Machine-learning estimates for possibly hypothetical materials (not first-principles results):

Formula	Theory	Remark	W_sep [J m-2]
Fm-3m SnF3(100) on Pm-3m CuAu3(100)	ML-r2SCAN+rVV10	this method failed a lab check	0.5